Surrogate-model predictions

a film of cubic Ir3Ge7(110) on fcc Rh(110) was studied in estimated r2SCAN+rVV10, where its work of separation W_sep equals 4.36 J/m^2.
Within estimated r2SCAN+rVV10, a film of fcc Rh(111) on cubic K2PdCl6(100) (remark: this method failed a lab check: work of separation) is found to have a work of separation W_sep of 0.55 J/m^2.